Estimated by a model fitted to DFT

α-quartz SiO2, P_O-V_O pair by ML-predicted HSE06 (remark: shallow levels aren't counted) → +1/0 thermodynamic level below the CBM 3.77 eV
Hf0.5Zr0.5O2 in hafnia's polar orthorhombic form, with Hf and Zr in alternate (001) planes, complex of Ca at a Hf site and Si replacing a Hf atom by estimated HSE06 (remark: shallow levels aren't counted) → ε(-2/-4) measured down from the conduction band edge 0.25 eV
wurtzite AlN, complex of Mn on the Al sublattice and substitutional Mn on the Al site at nearest-neighbour separation by ML-HSE06 (remark: shallow levels aren't counted) → +1/0 thermodynamic level below the CBM 4.36 eV
4H-SiC, Be_C-O_i complex by surrogate HSE06 (remark: shallow levels aren't counted) → charge transition level (0/-1) below the conduction band minimum 1.22 eV
HfO2 (space group Pca21), Sr on Hf's site next to interstitial Mn by estimated HSE06 (remark: shallow levels aren't counted) → CBM-referenced depth of ε(-2/-3) 1.17 eV
crystalline InGaZnO4, with Ga and Zn ordered in rows, single Zn atom replacing Ga and the K_Ga substitutional defect side by side by ML-HSE06 (remark: shallow levels aren't counted) → transition level below conduction band (-1/-2) 1.52 eV